Machine-learning estimates for materials that may not exist.

crystal & symmetry & case & method & result \\
\hline
Ca3WO6 & R3 & - & ML-hybrid DFT (HSE06) & predicted band gap with spin-orbit coupling 4.92 eV \\
monoclinic Sr$_2$O$_4$ & C2/m & - & ML-r²SCAN shifted to the HSE06 gap & refractive index at long wavelengths 1.72 \\
orthorhombic Cr$_3$S$_4$ & Cmmm & - & ML-DFT (r2SCAN) & resistivity times mean free path 34.1 ×10⁻¹⁶ Ω m² \\
triclinic SnIn$_2$K$_2$O$_6$ & P1 & - & ML-DFT (r2SCAN) & cohesive energy with spin-orbit coupling 4.20 eV/atom \\
BaAl4Sn2 & Cmmm & - & ML-DFT (r2SCAN) & sunlight absorbed by an opaque piece 30.2 % \\
rhombohedral FeBaBi$_2$O$_6$ & R3 & - & ML-r²SCAN+U & hole mass (in the ab plane) 3.5 m_e \\
hexagonal MgV$_3$C$_2$ & P6$_3$/mmc & - & ML-DFT-PBEsol & density 4.63 g/cm³ \\
(0001)-oriented trigonal Hf$_2$N$_2$O surface & P$\bar{3}$m1 & from the bulk band edges & ML-DFT (r2SCAN) & electron affinity 4.43 eV \\